Ni₅CuCo₂FeO₁₂ in No. 129 was studied in ML-r²SCAN+U, where its second-order elastic constant C11 equals 310 GPa.